amorphous Si52Al33Y15 oxynitride with 35% N
functional: ML-r²SCAN with HSE06's shift
remark: a learned potential made the glass; this method failed a lab check
predicted optical band gap (Tauc): 5.0 eV

RbHg(NO3)F2 [P21]
functional: ML-HSE06
electronic dielectric constant: 2.4

FrNaHfF6 [P-31c]
functional: ML-r²SCAN
electron effective mass m*: 0.5 m0

SrCd2InSb3O12 [P-1]
functional: ML-r²SCAN+U and HSE06
static relative permittivity: 14

Lu3MgTa2Nb6Si8 [Amm2]
functional: ML-r²SCAN
bulk modulus B0: 158 GPa

3C-SiC(100)–MgY interface
functional: ML-r²SCAN with HSE06 band edges
remark: this method failed a lab check
n-type SBH: 0.3 eV

La2Zr2O7(40-1) [C2/m], from the bulk band edges
functional: ML-r²SCAN
E_vac − E_VBM: 6.4 eV

Cs3In5Ga4(112) [I-4m2], from the bulk band edges
functional: ML-r²SCAN
E_vac − E_VBM: 3.0 eV

La2ZnSn10(001) [I4/mmm]
functional: ML-r²SCAN
work function Φ: 4.3 eV

Ca2CdCO5 [Cm]
functional: ML-r²SCAN0
electronic dielectric constant: 3.0

cubic YZn(100)/rhombohedral KLaO2(10-14)
functional: ML-r²SCAN+rVV10
remark: this method failed a lab check
W_sep: 1.1 J/m²

film of MnPd on HfO2
functional: ML-r²SCAN
remark: a learned potential made the glass
ideal work of separation with unrelaxed surfaces: 1.5 J/m²

amorphous Co39Nb38Hf23 oxide
functional: ML-r²SCAN with HSE06's shift
remark: a learned potential made the glass; this method failed a lab check
predicted optical band gap (Tauc): 4.2 eV

In2P3C3N2 [P-421m]
functional: ML-r²SCAN+rVV10
bulk modulus B0: 69 GPa

Ta(110) in contact with LiNbO3(11−20) (lithium niobate type)
functional: ML-r²SCAN+rVV10
remark: this method failed a lab check
W_sep: 2.7 J/m²

CaPr2SO6(010) [P21/c], from the bulk band edges
functional: ML-HSE06
remark: 4f levels left out
E_vac − E_VBM: 5.9 eV